Neither calculated nor measured, every value below is a machine-learned model's estimate of what the named method would find. Some random noise has been added.

Applied to an interface holding 11.5 N atoms per square nanometre between Ir(111) and antifluorite-type Na2O(111) (remark: this method failed a lab check: a work of adhesion's change between two substrates), ML-estimated r2SCAN+rVV10 gives the separation energy per unit area (after relaxation, impurity kept on the side that minimizes the energy) as about 0.3 J/m2.
Next is Sb(0001) deposited over 4.4 atoms/nm² of B on corundum-type Al2O3(0001) (remark: not checked against measurements), where ML-estimated r2SCAN puts the relaxed interfacial work of separation at 0.6 J/m2.
For an extra Cu atom between lattice sites at the junction of Ga (α-gallium) and Si(001) (remark: an idealized interface), we find the ML-estimated r2SCAN dopant segregation energy (best interface site relative to the semiconductor interior, negative if the interface is preferred) to be about -1.19 eV.
In this work, the association energy (energy released on pairing, with all species neutral) for substitutional Li on the Si site with substitutional Li on the Si site as its nearest neighbour in Si (Fd-3m) at the ML-estimated HSE06 level is about 2.4 eV.
We report the ML-estimated r2SCAN+rVV10 work of separation (relaxed, with the impurity staying on whichever surface gives the lower energy) for CuAu(101) in contact with TaN(110) (rock salt structure) across an interface containing 8.6 atoms/nm² of H (remark: this method has passed no lab check, and failed one on pairs that react) as 1.0 J/m2.
Estimated work of separation (relaxed separated slabs minus the joined interface, per unit area, with the impurity on its preferred side) for Ta(110) on BaO-ended cubic perovskite-type BaTiO3(001) with 5.3e14 Mg atoms per square centimetre where the two meet (remark: this method failed a lab check: a work of adhesion's change between two substrates) (ML-estimated r2SCAN+rVV10): 1.3 J/m2.
Entry for TiN(001) bonded to β-YF3-type YF3(010) with O at 13.6 atoms per nm² in between (remark: this method failed a lab check: a work of adhesion's change between two substrates): ML-estimated r2SCAN+rVV10 relaxed separation energy per unit area = 0.6 J/m².
Modelling an interstitial W atom as a nearest neighbour of a single Sc interstitial in SiGe (remark: all defects neutral) with ML-estimated HSE06, one finds that the binding energy is 0.84 eV.
Modelling a complex of Br at a site normally held by O and Cr at an interstitial site at nearest-neighbour separation in TiO2 (P42/mnm) with ML-estimated HSE06, one finds that the defect-pair binding energy (all species neutral, positive for attraction) is 0.0 eV.
The predicted binding energy (cost of moving the two defects far apart, all species neutral) for P at a site normally held by N as a nearest neighbour of the S interstitial in cubic BN, using ML-estimated HSE06, is about 1.5 eV.
Modelling germanium containing substitutional La and an extra Pt atom between lattice sites as nearest neighbours with ML-estimated HSE06, one finds that the neutral complex binding energy is 2.3 eV.
